Estimates, from a fitted model

ML-estimated incompressibility [GPa]
AlBTi | 160
GdNbO$_3$ | 170
AlCl2·2H2O | 17
cubic Nb$_{3.88}$Ge$_{0.12}$ [Pm-3n, #223] | 190
TiTe$_3$ (titanium tritelluride) | 41
SnZr$_2$ | 110
AgFeSb | 80
Rb$_{0.99}$K$_{0.01}$TaGe$_3$O$_9$ | 68
CoF$_6$Mn | 25
BeO$_6$V$_2$ | 37
Au$_2$In$_2$Mn$_3$O$_{15}$Si$_3$ | 140
TmP (thulium phosphide) | 100
trigonal GeILiO$_6$ [P312, #149] | 79
IrTc | 330
Al$_{36}$CCa$_3$Si$_9$ | 80
Ar$_{0.97}$Pr$_{0.03}$ | 2.9